# Properties predicted by machine learning for known or invented materials

At the ML-DFT-r2SCAN level, orthorhombic La3ScCd3AgPd4 [Fmm2] shows a worst-axis resistivity scaling figure of merit ρ0 × λ of 28.1 ×10⁻¹⁶ Ω m².

According to ML-DFT-r2SCAN, rhombohedral Tl6MoO12 [R-3] (at 300 K) has a phonon thermal diffusivity of 0.67 mm²/s.